Estimates for ideal, clean interfaces

1. tetragonal NbTe$_{4}$(100) with a tetragonal CoPt(100) overlayer: ML-estimated r2SCAN+rVV10 work of separation 1.8 J/m²
2. Pt(111)/N-ended Ta$_{2}$N(0001): ML-estimated r2SCAN+rVV10 (remark: this method has passed no lab check, and failed one on pairs that react) work of separation 2.5 J/m²
3. TaN(10$\bar{1}$0) [P$\bar{6}$m2] with a rutile IrO$_{2}$(100) overlayer: ML-estimated r2SCAN+rVV10 work of separation 1.8 J/m²
4. cubic Ca(111) with a cubic Ir(111) overlayer: ML-estimated r2SCAN+rVV10 work of separation 3.4 J/m²
5. Cd(0001)/Ta-ended tungsten carbide-type TaN(0001): ML-estimated r2SCAN+rVV10 (remark: this method has passed no lab check, and failed one on pairs that react) work of separation 3.1 J/m²
6. hexagonal NbN(10$\bar{1}$0) with an α-Al(100) overlayer: ML-estimated r2SCAN+rVV10 work of separation 3 J/m²
7. cubic Mo$_{3}$Si(110) with an antifluorite Ir$_{2}$P(110) overlayer: ML-estimated r2SCAN+rVV10 work of separation 5.1 J/m²
8. orthorhombic Sr$_{2}$SnS$_{4}$(010) with a cubic ScNiSb(110) overlayer: ML-estimated r2SCAN+rVV10 work of separation 1.2 J/m²
9. cubic SrMnO$_{3}$(100) with a tetragonal InBi(001) overlayer: ML-estimated r2SCAN+rVV10 (remark: this method failed a lab check: work of separation) work of separation 1.1 J/m²
10. rhombohedral RbErO$_{2}$(0001) with a tetragonal Ba$_{2}$ZrO$_{4}$(110) overlayer: ML-estimated r2SCAN+rVV10 work of separation 0.2 J/m²
11. Na(110)/MoN(10$\bar{1}$1): ML-estimated r2SCAN+rVV10 (remark: this method has passed no lab check, and failed one on pairs that react) work of separation 1.4 J/m²
12. orthorhombic Au$_{2}$O$_{3}$(010) with a bcc Na(111) overlayer: ML-estimated r2SCAN+rVV10 (remark: this method failed a lab check: work of separation) work of separation 3.8 J/m²